Machine-learning estimates, not calculations

P2₁/c MoO₂(010) on top of Pna2₁ MgSiN₂(010) by ML-predicted r²SCAN+rVV10 (remark: this method failed a lab check: work of separation) -> work of separation 1.9 J m⁻²